formula & symmetry & case & method & remark & result \\
\hline
ZnMgO3 & Im-3, No. 204 & - & ML-r2SCAN+U & - & shear modulus μ 64 GPa \\
Pb (001)/TiO2 (110) (rutile structure) & - & - & ML-r2SCAN+rVV10 with HSE06 band edges & - & E_c − E_F at the interface 0.52 eV \\
MgBi4As4S & R3m & - & ML-r2SCAN+rVV10 & - & E_f -0.25 eV/atom \\
tetragonal HgCdTe2 (001) [zincblende (100)] grown on orthorhombic BaSi2O5 (100) & - & - & ML-r2SCAN+rVV10 & this method failed a lab check & work of separation W_sep 0.28 J m-2 \\
amorphous SiO2/HfO2 with an oxide layer of 75% Ac and 25% Tb & - & - & ML-r2SCAN meta-GGA & a learned potential made the glass; this method failed a lab check; the HfO2 is largely crystalline & threshold voltage shift -0.556 V \\
a-(TiO2)0.611(Ta2O5)0.278(Nb2O5)0.111 & - & - & ML-r2SCAN with HSE06's shift & a learned potential made the glass; this method failed a lab check & predicted Tauc band gap 4.20 eV \\
InAu3Li & Cm, No. 8 & - & ML-r2SCAN meta-GGA & - & shear modulus μ 21.8 GPa \\
Mg(0001) on CeO2(111) (fluorite structure) & - & - & ML-r2SCAN+rVV10 & this method failed a lab check & work of separation W_sep 1.69 J m-2 \\
β-MoZnO4(001) slab & - & from the bulk band edges & ML-r2SCAN+U & - & ionization energy 8.21 eV \\
4H-SiC channel with an amorphous BGdO3 dielectric & - & - & ML-r2SCAN with hybrid band edges & a learned potential made the glass; this method failed a lab check & conduction band discontinuity ΔE_c (positive if higher in the insulator) 1.45 eV \\
Ga2BaTe2 & Pnma, No. 62 & - & ML-DD-r2SCANH with spin-orbit coupling & - & predicted energy band gap 0.98 eV \\
C40H26K2O8 & C2/c, No. 15 & - & ML-r2SCAN+rVV10 & - & effective mass of electrons 6.7 m_e \\
CaGe3Te4 & R3m, No. 160 & - & ML-HSEsol & without LO-TO splitting & ω_max(Γ) 205 cm⁻¹ \\
Sc2SbI2 & P-3m1 & (0001) surface & ML-DFT (PBEsol) & - & WF 3.78 eV \\
Pt2Rh7 & P-31m, No. 162 & - & ML-r2SCAN meta-GGA & - & bare plasma frequency ω_pl 8.13 eV \\
Ga8In3Rb3As20 & P1, No. 1 & - & ML-r2SCAN+rVV10 & - & shear modulus μ 27.1 GPa \\